Surrogate-model predictions

Compound & Space group & Case & Method & Remark & Result \\
\hline
BN & F-43m & P on B's site next to Y on B's site & ML-HSE06 & shallow levels aren't counted & (2+/0) defect level below the bottom of the conduction band 1.57 eV \\
α-quartz SiO2 & P3221 & Be on Si's site next to Re on Si's site & estimated HSE06 & shallow levels aren't counted & (-/2-) defect level below the bottom of the conduction band 1.43 eV \\